crystal; space group; case; theory; remark; result
Ba3Se2Te; Immm; at 300 K; ML-r2SCAN+rVV10; -; lattice thermal conductivity κ_pure of isotopically pure material 5.6 W/mK
Mn5VO8; C2/m; -; ML-r2SCAN+U; -; G 43.4 GPa
In0.875Ga0.125As/In0.25Al0.625Ga0.125As on InAs(110); -; -; ML-HSE06+SOC; this method failed a lab check; valence-band offset (first layer minus the second layer) 0.10 eV
Ba4La11MgTl5; Ama2; -; ML-r²SCAN; -; G 14.7 GPa
Sr4SiSe2; Amm2; (111) face; an ML model of the study of adsorption in HSE06 (starting from r2SCAN's structures); -; E_ads(H) from HSE06 -0.65 eV
crystalline Mo3ZrN4/a-Al2O3 interface; -; -; ML-r²SCAN; a learned potential made the glass; unrelaxed work of adhesion 1.65 J/m^2
Ca2MnWO6; P21/c; (011) surface, from the bulk band edges; ML-r2SCAN+U; -; E_vac − E_VBM 3.97 eV
Ia-3 Lu2O3(110) on Fm-3m LiI(110); -; -; ML-r2SCAN+rVV10 with HSE06 band edges; -; valence-band offset (film minus the substrate) -1.24 eV
YAg4SnSb2O8; C2/m; (011) face; ML-r²SCAN; -; γ_surf 0.45 J/m^2
Ir3InB2; Pmma; (001) face; ML-r²SCAN; -; work function Φ 4.21 eV
glassy Al0.82B0.11Si0.07O1.535; -; -; ML-r2SCAN+rVV10; a learned potential made the glass; formation energy E_f -3.12 eV atom⁻¹
glassy Se79Si21; -; -; ML-HSE; a learned potential made the glass; predicted band gap excluding tail states 2.61 eV
Pt5Ge; P21/c; (010) surface; ML-r²SCAN; -; r2SCAN-calculated adsorption energy E_ads for CO -1.95 eV
CaY4MgTeS; P4/mmm; -; ML-r²SCAN; -; G 33.9 GPa
Ba3TaAs3O; Pnma; point defect Ge_Ta; an ML model of the study of a defect (r2SCAN+rVV10, against HSE06's band edges); further charges may be stable; mid-gap defect formation energy in the most favourable chemical-potential limit 1.05 eV
UGeSe; P4/nmm; (100) face; ML-r²SCAN; -; γ_surf 1.03 J/m^2